Machine-learning estimates, not calculations

With ML-predicted r2SCAN+rVV10, we obtain for calcium pyrotantalate (110) (Fd-3m)/lithium iodide (110) (Fm-3m) a work per unit area to separate the interface into two free surfaces of 0.46 J/m^2.

Calculations on dititanium carbide (100) (Fd-3m)/diyttrium carbide (0001) (R-3m) with ML-predicted r2SCAN+rVV10 yield a work per unit area to separate the interface into two free surfaces of 2.33 J/m^2.

Calculations on Ru(0001) on V-ended V2AlC(0001) (211 MAX structure) with ML-predicted r2SCAN+rVV10 (remark: this method has passed no lab check, and failed one on pairs that react) yield a reversible work per unit area to separate the interface into two free surfaces of 6 J/m^2.

With ML-predicted r2SCAN+rVV10, we obtain for Fm-3m LaBi(100) on Cc Ga2Se3(010) (remark: this method failed a lab check: work of separation) a work per unit area to separate the interface into two free surfaces of 0.75 J/m^2.

Calculations on neodymium nitride (100) (Fm-3m)/platinum diphosphide (100) (Pa-3) with ML-predicted r2SCAN+rVV10 yield a work per unit area to separate the interface into two free surfaces of 1.74 J/m^2.

With ML-predicted r2SCAN+rVV10, we obtain for MnGa (001) (P4/mmm)/copper indium sulfide (103) (I-42d) (remark: this method failed a lab check: work of separation) a work per unit area to separate the interface into two free surfaces of 2.4 J/m^2.

With ML-predicted r2SCAN+rVV10, we obtain for P4/mmm NbIr(101) on Pm-3m ScPd3(100) a work per unit area to separate the interface into two free surfaces of 3.79 J/m^2.

Calculations on lanthanum (110) (Fm-3m)/Ti2GaC (10-10) (P63/mmc) with ML-predicted r2SCAN+rVV10 yield a work per unit area to separate the interface into two free surfaces of 2.11 J/m^2.

Calculations on NiMnSb (111) (F-43m)/alumina (0001) (R-3c) with ML-predicted r2SCAN+rVV10 (remark: this method failed a lab check: work of separation) yield a work per unit area to separate the interface into two free surfaces of 1.94 J/m^2.

With ML-predicted r2SCAN+rVV10, we obtain for Cmcm YGe3(010) on C2/m Gd3BiO3(100) (remark: this method failed a lab check: work of separation) a work per unit area to separate the interface into two free surfaces of 1.88 J/m^2.

With ML-predicted r2SCAN+rVV10, we obtain for indium tantalate (010) (wolframite structure) covered by iridium (001) (remark: this method failed a lab check: a work of adhesion's change between two substrates) a reversible work per unit area to separate the interface into two free surfaces of 1.69 J/m^2.

Calculations on GST124 (0001) (R-3m)/potassium bromate (11-20) (R3m) with ML-predicted r2SCAN+rVV10 yield a work per unit area to separate the interface into two free surfaces of 0.23 J/m^2.

With ML-predicted r2SCAN+rVV10, we obtain for NdCd (111) (Pm-3m)/molybdenum dioxide (100) (P21/c) a work per unit area to separate the interface into two free surfaces of 2.86 J/m^2.

Calculations on copper aluminum oxide (01-12) (R-3m)/germanium telluride (110) (Fm-3m) with ML-predicted r2SCAN+rVV10 yield a work per unit area to separate the interface into two free surfaces of 0.62 J/m^2.

Calculations on zinc (0001) (P63/mmc)/dicobalt silicide (100) (Pnma) with ML-predicted r2SCAN+rVV10 yield a work per unit area to separate the interface into two free surfaces of 3.21 J/m^2.

With ML-predicted r2SCAN+rVV10, we obtain for chrome carbide (001) (Pnma)/Ta6S (001) (C2/c) a work per unit area to separate the interface into two free surfaces of 4.72 J/m^2.